ML estimates (not calculations)

tetragonal Zn2Rh5GeB2 (space group P4/mbm, No. 127)
functional: ML-r2SCAN
plasma frequency: 3.4 eV

hexagonal rubidium nickel fluoride (space group P63/mmc, No. 194), (0001) facet, from the bulk band edges
functional: ML-r²SCAN+U+rVV10
ionization energy: 6.5 eV